Neural-network predictions for known or invented materials:

With ML-r2SCAN+rVV10, we obtain for rhombohedral KLaS2(0001) on trigonal HfS2(0001) (remark: this method failed a lab check) a work of separation of 0.28 J/m^2.

With ML-r2SCAN+rVV10, we obtain for tetragonal TlInTe2(110) on tetragonal Ga2AsP(100) [zincblende (110)] (remark: this method failed a lab check) a work of separation of 0.36 J/m^2.

Calculations on rhombohedral InSe(0001) on trigonal SrMg2Bi2(0001) with ML-r2SCAN+rVV10 (remark: this method failed a lab check) yield a work of separation of 0.32 J/m^2.

With ML-r2SCAN+rVV10, we obtain for trigonal Ni2In3(10-10) on cubic TiRu(110) (remark: this method failed a lab check) a work of separation of 3.23 J/m^2.